Crystal & Symmetry & Case & Method & Remark & Result \\
\hline
Co$_{3}$Zn$_{4}$(10-11) & R-3m & - & ML-r2SCAN meta-GGA & - & work function Φ 4.30 eV \\
MgCdS$_{2}$(112) & P-4m2 & - & ML-r2SCAN meta-GGA & - & adsorption energy of NH$_{3}$ calculated with the r²SCAN functional -1.16 eV \\
NbFe7Sn2Ge4 & P42/mmc & (112) surface & ML-DFT (PBEsol) & - & surface formation energy 1.57 J/m^2 \\
AgNbO$_{3}$/LaScO$_{3}$ heterostructure grown on PbZr$_{0.5}$Hf$_{0.5}$O$_{3}$(001) & - & - & an ML model of a dielectric-dependent hybrid + spin-orbit coupling & this method failed a lab check & barrier height for holes going from AgNbO$_{3}$ to LaScO$_{3}$ 0.86 eV \\
MgNi26O27 & F-43m & (110) surface & ML-r2SCAN meta-GGA & - & E$_{vac}$ − E$_{VBM}$ 4.76 eV \\
Al$_{2}$B$_{2}$As$_{3}$P & C2/m & O$_\text{P}$, in the growth that favours it most & ML-r²SCAN+rVV10 with HSE06 band edges & further charges may be stable & ΔH$_{f}$ (E$_{F}$ = E$_{VBM}$ + E$_{g}$/2) 3.34 eV \\
W & Im-3m & dilute Ir solute & ML-r2SCAN meta-GGA & - & enthalpy of solution from the pure element 0.73 eV \\
Rb4Al2Se9 & C2/c & (010) surface & ML-r2SCAN meta-GGA & - & E$_{vac}$ − E$_{VBM}$ 4.18 eV \\
amorphous Fe81Ge14Ti5 oxide & - & - & ML-r²SCAN with HSE06's shift & a learned potential made the glass; this method failed a lab check & estimated Tauc optical gap 3.93 eV \\
ScAl$_{3}$ & Pm-3m & - & ML-r2SCAN meta-GGA & - & intrinsic resistivity at 300 K 6.9 micro-ohm cm \\
BaO-terminated cubic perovskite-structured BaSnO$_{3}$(001) with a Sb(0001) overlayer & - & - & ML-r²SCAN+rVV10 & this method failed a lab check & ideal work of separation 0.35 J/m^2 \\
bilayer AgTe & - & - & ML-r²SCAN+rVV10 & this method failed a lab check & W$_{sep}$ 0.366 J/m^2 \\
MgGa2SiAs4 & I-42m & - & ML-r2SCAN meta-GGA & - & electronic dielectric constant 10.2 \\
PbHfN$_{2}$ & R-3m & - & ML-r2SCAN meta-GGA & - & estimated band gap 0.28 eV \\
amorphous HfSrO3 on GaN & - & - & ML-r²SCAN with hybrid band edges & a learned potential made the glass; this method failed a lab check & CBO (HfSrO$_{3}$ minus GaN) 1.82 eV \\
NdPtAl$_{3}$(112) & I4mm & - & ML-r2SCAN meta-GGA & - & work function Φ 4.06 eV \\
TaB on CdS(10-10) & - & - & ML-r2SCAN meta-GGA & - & specific interfacial energy 1.53 J/m^2 \\
SrNiIO6 & No. 84 & - & ML-HSE06 hybrid DFT & - & estimated band gap 2.73 eV \\
BaSr5V2O8(AsO4)2 & P-1 & - & ML-r2SCAN meta-GGA & - & ΔH$_{f}$ -2.79 eV/atom \\
V$_{2}$C/Si(001) Schottky contact & - & - & ML-r²SCAN with HSE06 band edges & this method failed a lab check & n-type Schottky barrier 0.47 eV \\
amorphous tin indium zinc oxide (In/(Sn+In+Zn) = 0.39, Zn/(Sn+In+Zn) = 0.19) & - & - & ML-r2SCAN meta-GGA & a learned potential made the glass & ε$_{s}$ 15.4 \\
In$_{6}$S$_{7}$(001) (P2$_{1}$/m) contacted by ZrH$_{2}$(101) (I4/mmm) & - & - & ML-r²SCAN+rVV10 with HSE06 band edges & this method failed a lab check & n-type Schottky barrier 0.01 eV \\
PtSiBi & Pbca & - & ML-r2SCAN meta-GGA & - & shear modulus G 61 GPa \\
P63/mmc AuSn(10-11) on Fm-3m Xe(100) & - & - & ML-r²SCAN+rVV10 with HSE06 band edges & this method failed a lab check & n-type Schottky barrier 3.26 eV \\